Surrogate-model predictions

- P63/mmc Os(10-10) on C2/m Y2Si2O7(110): ML-r²SCAN+rVV10 (remark: this method failed a lab check: work of separation) work of separation W_sep 1.3 J/m^2